Surrogate-model predictions

When tetragonal NbRu(101)/cubic Pt(100) is calculated with ML-r²SCAN+rVV10, the separation work is 5.46 J m⁻².
When W(111) (Pm-3n)/cubic PtSn2(111) is calculated with ML-r²SCAN+rVV10, the separation work is 3.16 J m⁻².
When Im-3m Mo(100) on Pm-3m LaSn3(110) is calculated with ML-r²SCAN+rVV10, the separation work is 3.21 J m⁻².
When Cmmm BiTi8O7(010) on P6/mmm LaZn5(10-10) is calculated with ML-r²SCAN+rVV10, the separation work is 1.65 J m⁻².